Machine-learning estimates, not calculations

Task: estimate the ML-r²SCAN+rVV10 result for the monoclinic CoGe (100)/hexagonal Co (10-10) interface.
Answer: work of separation 3.26 J/m²

Task: estimate the ML-r²SCAN+rVV10 result for the diamond-type C (001)/K (110) interface (remark: this method failed its lab check).
Answer: work of separation 1 J/m²

Task: estimate the ML-r²SCAN+rVV10 result for the tetragonal TiAl₃ (112)/cubic Li (100) interface.
Answer: work of separation 1.52 J/m²

Task: estimate the ML-r²SCAN+rVV10 result for the monoclinic Nb₂Se (001)/hexagonal VB₂ (10-12) interface.
Answer: work of separation 2.33 J/m²

Q: What does ML-r²SCAN+rVV10 give for P6/mmm MgB2(10-11) on R-3m Y2C(0001)?
A: The work of separation is 2.46 J/m².

Q: What does ML-r²SCAN+rVV10 give for the cubic ZrMo₂ (111)/hexagonal CoSn (20-21) interface?
A: The work of separation is 4.03 J/m².

Q: What does ML-r²SCAN+rVV10 give for the rhombohedral Y₂C (0001)/4H SiC (0001)A interface (remark: this method failed a lab check: work of separation)?
A: The work of separation is 3.64 J/m².

Task: estimate the ML-r²SCAN+rVV10 result for the rhombohedral LaCuO₃ (11-20)/orthorhombic CaZrO₃ (100) interface (remark: this method failed a lab check: work of separation).
Answer: work of separation 2.8 J/m²

Task: estimate the ML-r²SCAN+rVV10 result for the cubic MgPd (100)/orthorhombic CuSe₂ (101) interface.
Answer: work of separation 2.26 J/m²

Q: What does ML-r²SCAN+rVV10 give for the tetragonal MnIr (112)/cubic SrO (100) interface (remark: this method failed a lab check: work of separation)?
A: The work of separation is 1.31 J/m².

Task: estimate the ML-r²SCAN+rVV10 result for the orthorhombic Co₂Si (100)/cubic LuMg (110) interface.
Answer: work of separation 4.4 J/m²

Q: What does ML-r²SCAN+rVV10 give for Ga(010) on B-ended ReB2(0001) (rhenium diboride structure) (remark: this method has passed no lab check, and failed one on pairs that react)?
A: The work of separation is 1.67 J/m².

Q: What does ML-r²SCAN+rVV10 give for the cubic LuIr₂ (100)/orthorhombic NiSi (001) interface?
A: The work of separation is 4.59 J/m².

Task: estimate the ML-r²SCAN+rVV10 result for the cubic LuIr₂ (110)/orthorhombic ZnSiN₂ (010) interface (remark: this method failed a lab check: work of separation).
Answer: work of separation 2.51 J/m²

Q: What does ML-r²SCAN+rVV10 give for the cubic ZrW₂ (110)/cubic Nb₃Te (110) interface?
A: The work of separation is 7 J/m².

Q: What does ML-r²SCAN+rVV10 give for the cubic IrAs₃ (100)/rhombohedral CuRhO₂ (01-12) interface?
A: The work of separation is 1.79 J/m².

Task: estimate the ML-r²SCAN+rVV10 result for the trigonal CaMg₂As₂ (0001)/rhombohedral YOF (0001) interface.
Answer: work of separation 0.47 J/m²

Task: estimate the ML-r²SCAN+rVV10 result for the orthorhombic CaAg (010)/hexagonal Cd (10-11) interface.
Answer: work of separation 1.53 J/m²

Q: What does ML-r²SCAN+rVV10 give for the orthorhombic HfSi (210)/cubic BaSe (100) interface (remark: this method failed a lab check: work of separation)?
A: The work of separation is 0.74 J/m².

Task: estimate the ML-r²SCAN+rVV10 result for C2/c V2Se9(110) on Fm-3m CaS(100).
Answer: work of separation 0.3 J/m²

Task: estimate the ML-r²SCAN+rVV10 result for Cu3Au(111) on NbC(110) (rock salt structure) (remark: this method has passed no lab check, and failed one on pairs that react).
Answer: work of separation 3.34 J/m²

Task: estimate the ML-r²SCAN+rVV10 result for the monoclinic HfSe₃ (001)/orthorhombic MgB₄ (001) interface.
Answer: work of separation 1.16 J/m²

Task: estimate the ML-r²SCAN+rVV10 result for the cubic PdSb₂ (100)/tetragonal YSi₂ (001) interface.
Answer: work of separation 1.17 J/m²

Task: estimate the ML-r²SCAN+rVV10 result for Amm2 KNbO3(100) on Fm-3m MgO(100).
Answer: work of separation 0.43 J/m²